# ML estimates for possibly hypothetical materials (not calculations)

Task: estimate the ML-DD-RSH-CAM result for a Nb-on-Zr substitution in CaZrS3 [Pnma] (remark: further charges may be stable).
Answer: trap level E_t − E_v (0/1-) 1.74 eV